Machine-learning estimates, not calculations

Formula & Symmetry & Case & Theory & Remark & Result \\
\hline
anatase (TiO$_2$) & - & Al-for-Ti substitution complexed with the vanadium interstitial & ML-predicted HSE06 & - & binding energy (positive if they attract) (Al_Ti(0) + vanadium_i(+3) → Al_Ti–vanadium_i(+3)) 0.49 eV \\
SiGe & - & mobile interstitial Br in the +3 charge state, ordered zinc-blende & surrogate HSE06 & - & migration barrier 2.03 eV \\
bulk hexagonal BN & - & Ga on B's site next to N on B's site & ML-estimated HSE06 & - & binding energy associated with Ga_B(0) + N_B(+1) → Ga_B–N_B(+1) 0.57 eV \\
hexagonal La2O3 & - & substitutional Re on the La sublattice diffusing with a La vacancy [+1] & ML-predicted r2SCAN & - & energy barrier for diffusion (excluding formation) 2.59 eV \\
diamond & - & Cl_i interstitial paired with an oxygen atom at an interstitial site & ML-predicted HSE06 & shallow levels aren't counted & transition level for +1/0 relative to the VBM 2.84 eV \\
Si-I & - & Ag_Si-Ga_Si complex & surrogate HSE06 & - & binding energy (positive if they attract) (Ag_Si(+1) + Ga_Si(-1) + h⁺ → Ag_Si–Ga_Si(+1)) 1.28 eV \\
α-quartz SiO2 & P3221 & first-neighbour pair formed by the As_Si substitutional defect and Fe occupying one Si site & ML-HSE06 & - & complex binding energy, As_Si(+1) + Fe_Si(-1) → As_Si–Fe_Si(0) 1.34 eV \\
3C-SiC & - & C_Si-Ga_Si pair & surrogate HSE06 & - & stabilization energy of the pair in C_Si(0) + Ga_Si(-1) → C_Si–Ga_Si(-1) 0.01 eV \\
rutile germanium dioxide & - & interstitial vanadium diffusion, neutral & ML-estimated r2SCAN & - & migration barrier 1.01 eV \\
zinc-blende InP & - & nearest-neighbour configuration of a single N atom replacing P and the As_In substitutional defect & surrogate HSE06 & shallow levels aren't counted & transition level above valence band (+1/0) 0.57 eV \\
HfZrO4 & Pc & Al on the Zr sublattice adjacent to the Cu-on-Hf substitution, an ordered alloy & ML-estimated HSE06 & - & binding energy associated with Al_Zr(0) + Cu_Hf(+1) → Al_Zr–Cu_Hf(+1) 1.22 eV \\
monoclinic HfO2 & - & interstitial Ba in charge state +2 & surrogate HSE06 & - & hopping barrier for long-range diffusion 2.16 eV \\
wurtzite AlN & - & Mn_Al-Ti_Al complex & estimated HSE06 & shallow levels aren't counted & 0/-1 level relative to the VBM 4.03 eV \\
zinc-blende BAs & - & Y-on-B substitution in the first coordination shell of substitutional Sb on the B site & ML-estimated HSE06 & - & complex binding energy, Sb_B(0) + Y_B(0) → Sb_B–Y_B(0) 0.01 eV \\
Sc2O3 & Ia-3 & interstitial Co atom carrying total charge +1, bixbyite & ML-predicted r2SCAN & - & rate-limiting migration barrier 1.34 eV \\
InGaZnO4 & P2/m & I at a site normally held by O paired with the W_Ga substitutional defect at nearest-neighbour distance, an ordered alloy & surrogate HSE06 & shallow levels aren't counted & ε(+4/+3) above the valence band maximum 1.64 eV \\
β-Ga2O3 & - & Cl_O-F_i pair & ML-predicted HSE06 & shallow levels aren't counted & transition level for +1/0 relative to the VBM 0.78 eV \\
wurtzite ZnO & P63mc & Be at a site normally held by Zn in the first coordination shell of Ga occupying one Zn site & surrogate HSE06 & - & Fermi-level-dependent binding energy at the valence band's top -0.13 eV \\
monoclinic ZrO2 & - & one O atom in an interstitial position in the first coordination shell of Cu at an interstitial site & surrogate HSE06 & - & pair binding energy (Cu_i(+2) + O_i(-2) → Cu_i–O_i(0)) 1.27 eV \\
2H-MoS2 & P63/mmc & Re_Mo-Cl_i pair & estimated HSE06 & shallow levels aren't counted & ε(+1/0) − E_V 0.58 eV \\
bixbyite In2O3 & Ia-3 & Mo on In's site next to Mo on In's site & ML-HSE06 & shallow levels aren't counted & depth of the +4/+3 level below the CBM 1.01 eV \\
bulk 2H-WS2 & - & Si interstitial, q = +4 & estimated r2SCAN & - & migration barrier 1.48 eV \\
zinc-blende GaAs & - & Ga occupying one As site directly beside C occupying one As site & ML-predicted HSE06 & shallow levels aren't counted & ε(-2/-3) referenced to the valence band edge 1.07 eV \\
germanium & - & As on Ge's site next to Ti on Ge's site & ML-HSE06 & - & charge-neutral pair binding energy 0.22 eV \\
α-Al2O3 & - & Sr_Al–V_Al complex [-4] & ML-estimated r2SCAN & - & migration barrier 2.68 eV \\
β-Si3N4 & P63/m & 1NN complex of Y at a site normally held by Si with a vacancy on the Si sublattice & ML-predicted HSE06 & shallow levels aren't counted & E(-4/-5) − E_VBM 3.95 eV \\
MgO & Fm-3m & Ti_Mg-Ti_Mg complex & ML-HSE06 & shallow levels aren't counted & ε(+1/0) above the valence band maximum 5.03 eV \\
fluorite CaF2 & - & C_F-P_F complex & ML-predicted HSE06 & - & binding energy (positive if they attract) (C_F(+3) + P_F(+1) → C_F–P_F(+4)) 4.74 eV \\